Machine-learning estimates, not calculations

surrogate r²SCAN+rVV10 predicts that P6/mmm SrPd5(10-10) deposited on P-3m1 CaCd2P2(10-11) (remark: this method failed a lab check: work of separation) has a work of separation of 2.44 J/m². surrogate r²SCAN+rVV10 predicts that P-421c Pd4Se(001) deposited on R3c BiAlO3(11-20) (remark: this method failed a lab check: work of separation) has a work of separation of 1.61 J/m². surrogate r²SCAN+rVV10 gives Pnma TiSi(001) deposited on Fm-3m Cu(111) a work of separation of 2.88 J/m². surrogate r²SCAN+rVV10 gives Pm-3m HoMg(100) deposited on F-43m InAs(100) (remark: this method failed a lab check: work of separation) a work of separation of 2.79 J/m². surrogate r²SCAN+rVV10 gives the CaSnO3(001)/Ir(001) interface (remark: this method failed a lab check: a work of adhesion's change between two substrates) a work of separation of 2.24 J/m². surrogate r²SCAN+rVV10 predicts that P4/mcc TaTe4(100) deposited on I4/mmm Na2HgO2(110) (remark: this method failed a lab check: work of separation) has a work of separation of 0.33 J/m². surrogate r²SCAN+rVV10 predicts that Pnma LaBO3(011) deposited on P-3m1 MgBe2N2(0001) has a work of separation of 0.71 J/m². surrogate r²SCAN+rVV10 gives Fm-3m VH2(110) deposited on I4/m Nb4N5(100) a work of separation of 2.3 J/m². surrogate r²SCAN+rVV10 predicts that P-3m1 Mg3Sb2(0001) deposited on Fddd RuGa2(001) has a work of separation of 1.72 J/m². surrogate r²SCAN+rVV10 predicts that Pm-3m HoHg(100) on R-3m MoB2(10-14) has a work of separation of 3.29 J/m². surrogate r²SCAN+rVV10 gives Fm-3m Co2FeGa(111) deposited on Pnma ZrGe(001) a work of separation of 3.85 J/m². surrogate r²SCAN+rVV10 predicts that P-31c Ti6O(10-10) deposited on I4/mcm Zr2Ni(110) has a work of separation of 4.01 J/m². surrogate r²SCAN+rVV10 predicts that the Sr-terminated SrVO3(001)/CoAl(110) interface (remark: this method has passed no lab check, and failed one on pairs that react) has a work of separation of 1.09 J/m². surrogate r²SCAN+rVV10 predicts that P21/m MoTe2(001) deposited on P63/mmc SrAgP(10-10) (remark: this method failed a lab check: work of separation) has a work of separation of 0.46 J/m². surrogate r²SCAN+rVV10 predicts that P-421c Pd4Se(110) deposited on P-4m2 Si3Ge(110) [diamond structure (100)] (remark: this method failed a lab check: work of separation) has a work of separation of 3.83 J/m². surrogate r²SCAN+rVV10 gives the Pd2Si(11−21)/Zr(0001) interface (remark: this method has passed no lab check, and failed one on pairs that react) a work of separation of 3.86 J/m².